Approximate values from a learned model for materials that may not exist (not simulated directly):

[ML-r²SCAN+U] PbNa2O2 (C2/c): rigidity modulus = 20.5 GPa
[ML-DFT (r2SCAN)] CsLi2Sb (R-3m, no. 166): rigidity modulus = 9.6 GPa
[ML-r²SCAN+U] MnNbO6Ta (P21212, no. 18): rigidity modulus = 66 GPa
[ML-DFT (r2SCAN)] Hf5Se3Te (C2/m, no. 12): rigidity modulus = 44.2 GPa